{"formula": "Hf2ZrScB4Ru", "sg": "I4/mmm", "xc": "ML-r2SCAN meta-GGA", "remark": "without LO-TO splitting", "highest optical phonon frequency at Γ [cm^-1]": 679}
{"formula": "BaRh2Ge2", "sg": "I4/mmm", "xc": "ML-r2SCAN meta-GGA", "remark": "without LO-TO splitting", "highest optical phonon frequency at Γ [cm^-1]": 253}
{"formula": "Ca3YMnCrO8", "sg": "Amm2", "xc": "ML-r²SCAN+U", "remark": "without LO-TO splitting", "highest optical phonon frequency at Γ [cm^-1]": 744}
{"formula": "Rb7AlSb7S22", "sg": "P-1", "xc": "ML-r2SCAN meta-GGA", "remark": "without LO-TO splitting", "highest optical phonon frequency at Γ [cm^-1]": 447}
{"formula": "C2H10F10N2Ce2", "sg": "Pmc2_1", "xc": "ML-r²SCAN+rVV10", "remark": "without LO-TO splitting", "highest optical phonon frequency at Γ [cm^-1]": 3775}
{"formula": "Ba3CaMn2Mo2O12", "sg": "C2/m", "xc": "ML-r²SCAN+U", "remark": "without LO-TO splitting", "highest optical phonon frequency at Γ [cm^-1]": 805}
{"formula": "InGe", "sg": "P4/m", "xc": "ML-r2SCAN meta-GGA", "remark": "without LO-TO splitting", "highest optical phonon frequency at Γ [cm^-1]": 223}
{"formula": "chromium(II) orthophosphate (Cr3(PO4)2)", "sg": "P-1", "xc": "ML-r²SCAN+U", "remark": "without LO-TO splitting", "highest optical phonon frequency at Γ [cm^-1]": 1161}